Machine-learning estimates, not calculations

Q: What does surrogate HSE06 give for diffusing Fe interstitials in charge state 0 in SiO2 (P3221) (α-quartz)?
A: The kinetic barrier to long-range diffusion is 0.3 eV.

Task: estimate the ML-predicted HSE06 result for Ag occupying one Hf site immediately neighbouring Ta occupying one Hf site in polar orthorhombic HfO2 (remark: shallow levels aren't counted).
Answer: energy of the 0/-1 transition above the valence band top 1.47 eV